Machine-learning estimates, not calculations

| compound | method | remark | result |
|---|---|---|---|
| orthorhombic YFeO3(110) on top of antifluorite K2S(111) | surrogate r2SCAN+rVV10 | - | ideal work of separation (W_sep) 1.2 J m-2 |
| Fm-3m GeTe(111) on P-3m1 SnS2(0001) | surrogate r2SCAN+rVV10 | - | ideal work of separation (W_sep) 0.3 J m-2 |
| hexagonal WN(10-10) on top of tetragonal BaSe3(100) | surrogate r2SCAN+rVV10 | this method failed a lab check: work of separation | ideal work of separation (W_sep) 0.5 J m-2 |
| orthorhombic Cr3C2(001) on top of rhombohedral PdCoO2(0001) | surrogate r2SCAN+rVV10 | - | ideal work of separation (W_sep) 5.3 J m-2 |
| hexagonal TaB2(10-11) on top of C15 ScNi2(110) | surrogate r2SCAN+rVV10 | - | ideal work of separation (W_sep) 3.8 J m-2 |
| cubic VN(100) on top of rhombohedral RbSmS2(0001) | surrogate r2SCAN+rVV10 | this method failed a lab check: work of separation | ideal work of separation (W_sep) 0.2 J m-2 |
| α-Ga(111) on top of hexagonal Ru(10-11) | surrogate r2SCAN+rVV10 | - | ideal work of separation (W_sep) 4 J m-2 |
| HfO2(001) (Pbca) on top of monoclinic TiS3(001) | surrogate r2SCAN+rVV10 | - | ideal work of separation (W_sep) 0.3 J m-2 |
| orthorhombic ZrPtGe(101) on top of rhombohedral Ba3As2O8(0001) | surrogate r2SCAN+rVV10 | this method failed a lab check: work of separation | ideal work of separation (W_sep) 1.1 J m-2 |
| Pmmn TaNi3(010) on F-43m BN(110) | surrogate r2SCAN+rVV10 | this method failed a lab check: work of separation | ideal work of separation (W_sep) 2.5 J m-2 |
| cubic Rb2S(110) on top of olivine-type Ca2GeO4(010) | surrogate r2SCAN+rVV10 | - | ideal work of separation (W_sep) 0.8 J m-2 |
| Bi(0001) coating on WSi2(001) | surrogate r2SCAN+rVV10 | this method has passed no lab check, and failed one on pairs that react | separation work 1 J m-2 |
| Pnma LaScO3(001) on Pnma LaLuO3(001) | surrogate r2SCAN+rVV10 | - | ideal work of separation (W_sep) 3.1 J m-2 |
| Pm-3n Mo3Ge(100) on Fm-3m NaH(100) | surrogate r2SCAN+rVV10 | this method failed a lab check: work of separation | ideal work of separation (W_sep) 1.3 J m-2 |
| fcc Cu(111) on top of orthorhombic V3B4(110) | surrogate r2SCAN+rVV10 | - | ideal work of separation (W_sep) 3.8 J m-2 |
| cubic YH2(110) on top of orthorhombic ScGe(010) | surrogate r2SCAN+rVV10 | - | ideal work of separation (W_sep) 1.8 J m-2 |
| B2 HoRh(100) on top of cubic ScPt(111) | surrogate r2SCAN+rVV10 | - | ideal work of separation (W_sep) 3.8 J m-2 |
| cubic FeNi3(100) on top of tetragonal AgInS2(101) | surrogate r2SCAN+rVV10 | this method failed a lab check: work of separation | ideal work of separation (W_sep) 2.5 J m-2 |
| cubic ScSb(100) on top of tetragonal Ti5Te4(110) | surrogate r2SCAN+rVV10 | - | ideal work of separation (W_sep) 0.6 J m-2 |
| monoclinic LaNbO4(010) on top of sulvanite-type Cu3VSe4(110) | surrogate r2SCAN+rVV10 | - | ideal work of separation (W_sep) 0.7 J m-2 |
| P63/mmc La(0001) on P63/mmc Al5C3N(0001) | surrogate r2SCAN+rVV10 | this method failed a lab check: work of separation | ideal work of separation (W_sep) 1.3 J m-2 |
| hexagonal Zn(0001) on top of orthorhombic Ag2GeS3(100) | surrogate r2SCAN+rVV10 | this method failed a lab check: work of separation | ideal work of separation (W_sep) 0.7 J m-2 |
| hexagonal MoN(10-10) on top of CsCl-type LiTl(110) | surrogate r2SCAN+rVV10 | - | ideal work of separation (W_sep) 1.7 J m-2 |
| L12 HfIr3(111) on top of hexagonal Pd2Si(11-21) | surrogate r2SCAN+rVV10 | - | ideal work of separation (W_sep) 4.3 J m-2 |
| fcc Pd(100) on top of C15 YPt2(110) | surrogate r2SCAN+rVV10 | - | ideal work of separation (W_sep) 3.4 J m-2 |
| tetragonal NbP(001) on top of tetragonal WO3(001) | surrogate r2SCAN+rVV10 | this method failed a lab check: work of separation | ideal work of separation (W_sep) 1.9 J m-2 |
| hexagonal TiB2(0001) on top of tetragonal MoO2(100) | surrogate r2SCAN+rVV10 | - | ideal work of separation (W_sep) 4.4 J m-2 |
| Al(111) coating on α-silicon nitride-type Si3N4(10−10) | surrogate r2SCAN+rVV10 | this method failed its lab check | separation work 2.6 J m-2 |
| L12 ThRh3(111) on top of trigonal CaMg2As2(0001) | surrogate r2SCAN+rVV10 | this method failed a lab check: work of separation | ideal work of separation (W_sep) 1.8 J m-2 |
| marcasite-type NiSb2(010) on top of cubic NaCl(100) | surrogate r2SCAN+rVV10 | this method failed a lab check: work of separation | ideal work of separation (W_sep) 0.2 J m-2 |
| Pm-3m LaCd(111) on P-3m1 MgO2H2(0001) | surrogate r2SCAN+rVV10 | this method failed a lab check: work of separation | ideal work of separation (W_sep) 1 J m-2 |
| cubic LaRu2(100) on top of cubic ScAs(100) | surrogate r2SCAN+rVV10 | - | ideal work of separation (W_sep) 2.3 J m-2 |